# Neural-network predictions for possibly hypothetical materials

When Si5Co (P4/mmm) is calculated with ML-r²SCAN, the 66 component of the elastic stiffness tensor in Voigt notation is 88.4 GPa.

When ordered PtIn0.75Al0.25 (P4/mmm) is calculated with ML-r²SCAN, the 66 component of the elastic stiffness tensor in Voigt notation is 57.9 GPa.

When IrNi2Mn (P4/mmm) is calculated with ML-r²SCAN, the 66 component of the elastic stiffness tensor in Voigt notation is 154.0 GPa.

When SrBe4Te5 (I4/mmm) is calculated with ML-r2SCAN+rVV10, the 66 component of the elastic stiffness tensor in Voigt notation is 38.2 GPa.

We ran ML-r²SCAN on PtIr6Pd (P4/mmm) and found that its 66 component of the elastic stiffness tensor in Voigt notation is 204.7 GPa.

We ran ML-r²SCAN on TiSc5 (C2/m) and found that its 66 component of the elastic stiffness tensor in Voigt notation is 39.2 GPa.

We ran ML-r²SCAN on Pd2CoHf (P4/mmm) and found that its 66 component of the elastic stiffness tensor in Voigt notation is 118.6 GPa.

When Cu2LaAsN (Cmcm) is calculated with ML-r²SCAN, the 66 component of the elastic stiffness tensor in Voigt notation is 55.5 GPa.

We ran ML-r²SCAN on YPt6Zn (P4/mmm) and found that its 66 component of the elastic stiffness tensor in Voigt notation is 87.9 GPa.

We ran ML-r2SCAN+rVV10 on NiAu2(NH3)2(CN)4 (C2/c) and found that its 66 component of the elastic stiffness tensor in Voigt notation is 10.2 GPa.

When Ba2OTe (Pmn21) is calculated with ML-r2SCAN+rVV10, the 66 component of the elastic stiffness tensor in Voigt notation is 20.0 GPa.

We ran ML-r²SCAN on NiCoGaZnZr4 (P4/mmm) and found that its 66 component of the elastic stiffness tensor in Voigt notation is 53.7 GPa.